# Estimates from a network trained on simulations for materials that may not exist (not first-principles results)

compound, space group, theory, E_form [eV per atom]
TaCuAgIn, #216, ML-r²SCAN, 0.2
V2Ni9Sb, #123, ML-r2SCAN+rVV10, -0.1
Na4WSe4S, #14, ML-r2SCAN+rVV10, -1.0
TeMg5, #164, ML-r²SCAN, -0.2
CaNiSn3, #107, ML-r²SCAN, -0.3
Ca5Mn2N6, #15, ML-r²SCAN, -1.0
KGaSiO4, #159, ML-r²SCAN, -2.6
SrAgGeF6, #163, ML-r²SCAN, -2.7